Estimates for ideal, clean interfaces

Calculations on magnesium(0001) in contact with nickel germanide (210) with ML-predicted r2SCAN+rVV10 (remark: this method has passed no lab check, and failed one on pairs that react) yield an interfacial work of separation of 1.87 J/m².
With ML-predicted r2SCAN+rVV10, we obtain for fcc silver(111) covered by cubic Sr3SnO(110) an interfacial work of separation of 1.04 J/m².
With ML-predicted r2SCAN+rVV10, we obtain for cubic thorium mononitride (111) covered by tetragonal ditungsten boride (211) an interfacial work of separation of 3.93 J/m².
Calculations on orthorhombic Cu3Sn(001) covered by hexagonal niobium nitride (10-10) with ML-predicted r2SCAN+rVV10 yield an interfacial work of separation of 1.08 J/m².
Calculations on cubic carbon(111) covered by CsCl-type HoHg(100) with ML-predicted r2SCAN+rVV10 (remark: this method failed a lab check: work of separation) yield an interfacial work of separation of 4.26 J/m².
With ML-predicted r2SCAN+rVV10, we obtain for tetragonal Nb5Ge3(101) covered by hexagonal chromium aluminum carbide (0001) an interfacial work of separation of 4.71 J/m².
With ML-predicted r2SCAN+rVV10, we obtain for orthorhombic calcium scandate (001) covered by tetragonal Ba2ZnN2(001) an interfacial work of separation of 1.02 J/m².
Calculations on cubic scandium trialuminide (100) covered by rhombohedral bismuth(0001) with ML-predicted r2SCAN+rVV10 yield an interfacial work of separation of 0.82 J/m².
With ML-predicted r2SCAN+rVV10, we obtain for cubic lead telluride (110) covered by β′-TaRu(101) (remark: this method failed a lab check: work of separation) an interfacial work of separation of 1.66 J/m².
Calculations on CsCl-type PrHg(110) covered by cubic YIr2(110) with ML-predicted r2SCAN+rVV10 yield an interfacial work of separation of 3.31 J/m².
With ML-predicted r2SCAN+rVV10, we obtain for orthorhombic Te2SO7(010) covered by cubic iron monosilicide (100) an interfacial work of separation of 0.71 J/m².
With ML-predicted r2SCAN+rVV10, we obtain for bcc lithium(110) covered by trigonal dititanium oxide (0001) an interfacial work of separation of 2.87 J/m².
With ML-predicted r2SCAN+rVV10, we obtain for rhombohedral KErTe2(0001) covered by B27-TiB(101) (remark: this method failed a lab check: work of separation) an interfacial work of separation of 1.04 J/m².
With ML-predicted r2SCAN+rVV10, we obtain for β-Mg2V2O7(001) covered by hexagonal cadmium(0001) (remark: this method failed a lab check: work of separation) an interfacial work of separation of 0.49 J/m².
Calculations on niobium(110) in contact with dinickel silicide (210) with ML-predicted r2SCAN+rVV10 (remark: this method has passed no lab check, and failed one on pairs that react) yield an interfacial work of separation of 4.37 J/m².
Calculations on triclinic HZO(101) [baddeleyite (-101)] covered by orthorhombic nickel germanide (011) with ML-predicted r2SCAN+rVV10 (remark: this method failed a lab check: work of separation) yield an interfacial work of separation of 1.3 J/m².
With ML-predicted r2SCAN+rVV10, we obtain for hexagonal BaAgP(10-12) covered by tetragonal tin(110) (remark: this method failed a lab check: work of separation) an interfacial work of separation of 1.19 J/m².
Calculations on cubic aluminum phosphide (100) covered by tetragonal Cr5B3(001) with ML-predicted r2SCAN+rVV10 (remark: this method failed a lab check: work of separation) yield an interfacial work of separation of 4.52 J/m².
Calculations on marcasite-type copper diselenide (010) covered by bcc tungsten(100) with ML-predicted r2SCAN+rVV10 yield an interfacial work of separation of 3.73 J/m².
With ML-predicted r2SCAN+rVV10, we obtain for rhombohedral RbSmSe2(10-11) covered by hexagonal Nb5N6(10-12) (remark: this method failed a lab check: work of separation) an interfacial work of separation of 0.91 J/m².
Calculations on rhombohedral NaInS2(10-14) covered by tetragonal niobium arsenide (001) with ML-predicted r2SCAN+rVV10 (remark: this method failed a lab check: work of separation) yield an interfacial work of separation of 2.24 J/m².
With ML-predicted r2SCAN+rVV10, we obtain for R-3m PdCoO2(0001) on Pm-3m Fe4N(111) an interfacial work of separation of 5.76 J/m².
Calculations on tetragonal TiAlN2(001) [rock salt (100)] covered by tetragonal Mo3B2(201) with ML-predicted r2SCAN+rVV10 yield an interfacial work of separation of 2.91 J/m².
Calculations on orthorhombic potassium cuprate(III) (010) covered by monoclinic tantalum diarsenide (20-1) with ML-predicted r2SCAN+rVV10 (remark: this method failed a lab check: work of separation) yield an interfacial work of separation of 0.34 J/m².